Predictions of a model fitted to DFT for materials that may not exist (not first-principles results)

ML-r²SCAN+U predicts that KCPS4 [I-4m2] has a predicted band gap of 2.5 eV.
ML-DFT (r2SCAN) gives a (113)-oriented surface of Ti-Cu-Zn-Sc compound Ti₃Cu₂ZnSc₆ [No. 123] an adsorption energy of O by r2SCAN of -3.9 eV.
ML-DD-RSH-CAM predicts that Te vacancy in RbInTe2 [I-42d] (remark: further charges may be stable) has a transition level above valence band (+1/0) of 0.9 eV.
ML-r²SCAN with HSE06's shift predicts that amorphous Si55Cu27B18 oxide (remark: a learned potential made the glass; this method failed a lab check) has a predicted Tauc gap of 4.7 eV.
ML-DFT (r2SCAN) predicts that amorphous Fe60Hf13P17Sc10 (remark: a learned potential made the glass; the modulus is about 15% above a fully relaxed glass's) has a Young's modulus of 126 GPa.
ML-hybrid DFT (HSE06) predicts that GeLuNaO₄ [No. 62] has a predicted band gap of 5.4 eV.
ML-hybrid DFT (HSE06) gives Zr on Ho's site in HoTaO4 [C2/c] (remark: further charges may be stable; 4f levels left out) a transition level above valence band (+1/0) of 4.9 eV.
ML-r²SCAN with HSE06 band edges gives substitutional Na on the K site in potassium magnesium neptunium selenide K₂MgNp₂Se₆ [No. 12] (remark: further charges may be stable) a transition level above valence band (0/-1) of 2.1 eV.